Surrogate-model predictions

[estimated r2SCAN+rVV10] TiRu(110) [Pm3̄m]/PtAl(110) [P2₁3]: work of separation = 3.9 J/m^2
[estimated r2SCAN+rVV10] Ge₄As₂Te₇(0001) [R3̄m]/B(011̄2) [R3̄m]: work of separation = 2.2 J/m^2
[estimated r2SCAN+rVV10] P63mc GaN(10-10) on Cmc21 Ge2ON2(010): work of separation = 3.4 J/m^2
[estimated r2SCAN+rVV10] Se(101̄0) [P3₁21]/Cr₂O₃(0001) [R3̄c]: work of separation = 0.6 J/m^2
[estimated r2SCAN+rVV10] Ca₄As₂O(001) [I4/mmm]/BaTiO₃(100) [P4mm]: work of separation = 1.4 J/m^2
[estimated r2SCAN+rVV10] YP(100) [Fm3̄m]/Bi₂O₂Te(112) [I4/mmm] (remark: this method failed a lab check: work of separation): work of separation = 0.7 J/m^2
[estimated r2SCAN+rVV10] Sr₄As₂O(001) [I4/mmm]/BeS(100) [F4̄3m]: work of separation = 1.9 J/m^2
[estimated r2SCAN+rVV10] YGe(111) [Cmcm]/Ta₂Se(001) [P4/nmm]: work of separation = 0.7 J/m^2
[estimated r2SCAN+rVV10] YB₄(001) [P4/mbm]/SiO₂(001) [P4₁2₁2] (remark: this method failed a lab check: work of separation): work of separation = 3.2 J/m^2
[estimated r2SCAN+rVV10] Ta₂Ni(110) [I4/mcm]/Pd(111) [Fm3̄m]: work of separation = 5.6 J/m^2
[estimated r2SCAN+rVV10] I4/mmm TiGa3(112) on Immm Ti3B4(001): work of separation = 2.9 J/m^2
[estimated r2SCAN+rVV10] In₆WO₁₂(112̄0) [R3̄]/TlBiS₂(011̄2) [R3̄m]: work of separation = 0.9 J/m^2
[estimated r2SCAN+rVV10] Ba₃SnO(111) [Pm3̄m]/AlP(100) [F4̄3m] (remark: this method failed a lab check: work of separation): work of separation = 1.9 J/m^2
[estimated r2SCAN+rVV10] Nb₃Au(100) [Pm3̄n]/TiSe₂(0001) [P3̄m1]: work of separation = 2 J/m^2
[estimated r2SCAN+rVV10] Pm-3n V3Si(110) on P4/mcc NbTe4(100): work of separation = 2.9 J/m^2
[estimated r2SCAN+rVV10] Pb(001)/BaO-terminated cubic perovskite-structured BaSnO₃(001) interface (remark: this method failed a lab check: a work of adhesion's change between two substrates): work of separation = 0.5 J/m^2